Values estimated by a neural network for possibly hypothetical materials (not first-principles results):

The (101) facet of TlAl₇Te₁₆O₄₄ (space group P1, no. 1) was studied in ML-r2SCAN, where its surface energy equals 0.57 J/m2.

The (210) facet of RhMg₂Ag intermetallic (space group Fm3̄m, no. 225) was studied in ML-r2SCAN, where its surface energy equals 1.34 J/m2.

Within ML-r2SCAN, the (011) facet of ThNiSn₂ intermetallic (space group P2₁/m, no. 11) is found to have a surface energy of 1.03 J/m2.

Within ML-r2SCAN+rVV10, the (311) surface of Cs2MoCl6 (space group Fm-3m) is found to have a surface energy of 0.21 J/m2.